{"formula": "Al5C3N", "sg": "P63mc", "case": "B on N's site", "xc": "ML-r2SCAN with HSE06 band edges", "remark": "further charges may be stable", "transition level above valence band (0/-1) [eV]": 0.31}
{"formula": "Al₂SiO₅", "sg": "P2₁/c, No. 14", "case": "V_O", "xc": "ML-DD-RSH-CAM", "remark": "further charges may be stable", "transition level above valence band (0/-1) [eV]": 8.53}
{"formula": "SrGa2Si2O8", "sg": "C2/c", "case": "Li on Sr's site", "xc": "ML-DD-RSH-CAM", "remark": "further charges may be stable", "transition level above valence band (0/-1) [eV]": 2.69}
{"formula": "Na₄Ce₃PuS₈", "sg": "R3̄m, No. 166", "case": "S_Pu", "xc": "ML-r2SCAN+rVV10 with HSE06 band edges", "remark": "further charges may be stable", "transition level above valence band (0/-1) [eV]": 1.14}
{"formula": "Lu₅GaS₉", "sg": "P1̄, No. 2", "case": "F_Ga", "xc": "ML-HSE06", "remark": "further charges may be stable", "transition level above valence band (0/-1) [eV]": 1.47}
{"formula": "GdTaO4", "sg": "P2/c", "case": "interstitial Ta", "xc": "ML-HSE06", "remark": "further charges may be stable", "transition level above valence band (0/-1) [eV]": 4.74}
{"formula": "lanthanum diarsenide (LaAs₂)", "sg": "P2₁/c, No. 14", "case": "Au_As", "xc": "ML-r2SCAN+rVV10 with HSE06 band edges", "remark": "further charges may be stable", "transition level above valence band (0/-1) [eV]": 0.24}
{"formula": "PrPdBi", "sg": "F4̄3m, No. 216", "case": "Pb_Bi", "xc": "ML-HSE06", "remark": "further charges may be stable; 4f levels left out", "transition level above valence band (0/-1) [eV]": 0.00}
{"formula": "copper cadmium germanium sulfide (Cu₂CdGeS₄)", "sg": "Pmn2₁, No. 31", "case": "Li_Cd", "xc": "ML-r2SCAN with HSE06 band edges", "remark": "further charges may be stable", "transition level above valence band (0/-1) [eV]": 0.06}
{"formula": "bismuth trifluoride (BiF₃)", "sg": "R3̄c, No. 167", "case": "Mg_Bi", "xc": "ML-r2SCAN with HSE06 band edges", "remark": "further charges may be stable", "transition level above valence band (0/-1) [eV]": 1.19}
{"formula": "tantalum pentoxide (Ta₂O₅)", "sg": "C222₁, No. 20", "case": "Hf_Ta", "xc": "ML-HSE06", "remark": "further charges may be stable", "transition level above valence band (0/-1) [eV]": 0.69}
{"formula": "K2BaO2", "sg": "Pbcn", "case": "interstitial O", "xc": "ML-r2SCAN with HSE06 band edges", "remark": "further charges may be stable", "transition level above valence band (0/-1) [eV]": 1.95}
{"formula": "Ca3MgSn2", "sg": "Ibam", "case": "Na on Ca's site", "xc": "ML-r2SCAN with HSE06 band edges", "remark": "further charges may be stable", "transition level above valence band (0/-1) [eV]": 0.01}
{"formula": "germanium dioxide (GeO₂)", "sg": "P2₁/c, No. 14", "case": "Al_Ge", "xc": "ML-r2SCAN with HSE06 band edges", "remark": "further charges may be stable", "transition level above valence band (0/-1) [eV]": 1.09}
{"formula": "cadmium diarsenide (CdAs₂)", "sg": "C2/c, No. 15", "case": "C_As", "xc": "ML-DD-RSH-CAM", "remark": "further charges may be stable", "transition level above valence band (0/-1) [eV]": 0.02}
{"formula": "Sr₂HfTiO₆", "sg": "P4mm, No. 99", "case": "Ti_Hf", "xc": "ML-r2SCAN with HSE06 band edges", "remark": "further charges may be stable", "transition level above valence band (0/-1) [eV]": 3.84}